# Properties predicted by machine learning for possibly hypothetical materials

When Pt₂Pd₄ZnGa₃ [P4̄m2, no. 115] is calculated with ML-r2SCAN, the elastic stiffness C66 is 62.2 GPa.
We ran ML-r2SCAN on VLi₂Zn₂ [C2/m, no. 12] and found that its elastic stiffness C66 is 51.0 GPa.
We ran ML-r2SCAN+rVV10 on Y5AsTe4 [I4/mmm] and found that its elastic stiffness C66 is 77.3 GPa.
We ran ML-r2SCAN+rVV10 on BiAlSCl₄ [I4̄, no. 82] and found that its elastic stiffness C66 is 8.4 GPa.